Estimates for ideal, clean interfaces

We ran surrogate r2SCAN+rVV10 on a film of CoO(100) on CaB₂O₄(001) and found that its work of separation is 0.67 J/m².
When a film of Ti₃InN(100) on AgAlO₂(101̄0) is calculated with surrogate r2SCAN+rVV10 (remark: this method failed a lab check: work of separation), the work of separation is 2.01 J/m².
We ran surrogate r2SCAN+rVV10 on CuZn(110)/NbN(001) (rock salt structure) (remark: this method has passed no lab check, and failed one on pairs that react) and found that its work of separation is 1.81 J/m².
When a film of Th₃P₄(110) on cubic CdS(110) is calculated with surrogate r2SCAN+rVV10, the work of separation is 1.05 J/m².
We ran surrogate r2SCAN+rVV10 on a film of PrHg(110) on LaMg₃(110) and found that its work of separation is 1.84 J/m².
When a film of Cr₃C₂(101) on PdCoO₂(011̄2) is calculated with surrogate r2SCAN+rVV10, the work of separation is 3.38 J/m².
When a film of Au(100) on tetragonal YSi₂(101) is calculated with surrogate r2SCAN+rVV10, the work of separation is 2.81 J/m².
When a film of NiO(100) on BiInO₃(110) is calculated with surrogate r2SCAN+rVV10, the work of separation is 0.78 J/m².
We ran surrogate r2SCAN+rVV10 on a film of cubic C(111) on hexagonal GaN(0001)A and found that its work of separation is 1.62 J/m².
We ran surrogate r2SCAN+rVV10 on a film of WB(001) on RuSb₂(101) (remark: this method failed a lab check: work of separation) and found that its work of separation is 2.71 J/m².
We ran surrogate r2SCAN+rVV10 on a film of Ta(110) on CrI₃(0001) (remark: this method failed a lab check: work of separation) and found that its work of separation is 1.25 J/m².
We ran surrogate r2SCAN+rVV10 on a film of VTc(110) on HfGe₂(021) and found that its work of separation is 3.54 J/m².
We ran surrogate r2SCAN+rVV10 on Fm-3m Pt(100) on C2/m TaAs2(20-1) and found that its work of separation is 3.53 J/m².
We ran surrogate r2SCAN+rVV10 on Pnnm Pd2B(010) on Pnnm PtO2(010) (remark: this method failed a lab check: work of separation) and found that its work of separation is 4.39 J/m².
We ran surrogate r2SCAN+rVV10 on Y(0001)/SrMoO₄(112) (scheelite structure) (remark: this method failed a lab check: a work of adhesion's change between two substrates) and found that its work of separation is 2.3 J/m².
We ran surrogate r2SCAN+rVV10 on a film of Sr₂Nb₅O₉(001) on AlInP₂(100) [zincblende (110)] (remark: this method failed a lab check: work of separation) and found that its work of separation is 0.96 J/m².